Estimates, from a fitted model

For each compound: ML-estimated bulk modulus [GPa]; ML-estimated Young's modulus [GPa]; ML-estimated characteristic Debye temperature [K]; ML-estimated enthalpy of formation [eV/atom]; ML-estimated thermal conductivity [W/mK]
C2/c SrNiGe2O6 is 109, 130, 440, -2.2, 3.40
Pt0.9Co0.1 is 273, 220, 257, -0.03, 46.5
BrH2 is 6.1, 9, 143, -0.22, 2.61
Zn3As1.96Te0.04 is 64, 73, 265, -0.26, 2.55
B6Ir is 251, 340, 667, -0.12, 23.5
Er0.95Sm0.05 is 44.8, 68, 186, -0.08, 8.6
GaNd3O12Sc2Se is 149, 170, 467, -3.1, 1.75
SmBr2O is 32.8, 38, 180, -2.6, 1.70
Cd2Ge is 59, 66, 231, 0.01, 12.1
PdBr is 32.1, 31, 158, -0.36, 8.1
RuBrO is 36.4, 59, 220, -0.8, 8.0
P21/m Li2HfSe3 is 39.1, 60, 235, -1.5, 1.35
NdAlAg5ClO9 is 89, 60, 257, -1.3, 0.79
AuI3 is 13.0, 18, 104, -0.06, 0.71
B3Co5 is 245, 290, 588, -0.26, 24.1
YAgS2 is 61, 60, 244, -1.6, 1.17